Output of a DFT surrogate for real and hypothetical materials (not calculations)

ML-r2SCAN meta-GGA predicts that Mg0.71W0.29 metallic glass (remark: a learned potential made the glass; the modulus is about 15% above a fully relaxed glass's) has a Young's modulus of 65 GPa.

ML-r2SCAN meta-GGA predicts that Co0.69Ta0.19P0.12 metallic glass (remark: a learned potential made the glass; the modulus is about 15% above a fully relaxed glass's) has a Young's modulus of 177 GPa.

ML-r2SCAN meta-GGA gives Ir0.61Mo0.39 metallic glass (remark: a learned potential made the glass; the modulus is about 15% above a fully relaxed glass's) a Young's modulus of 203 GPa.

ML-r2SCAN+rVV10 predicts that amorphous Ta83La17 oxynitride with 39% N (remark: a learned potential made the glass) has a Young's modulus of 121 GPa.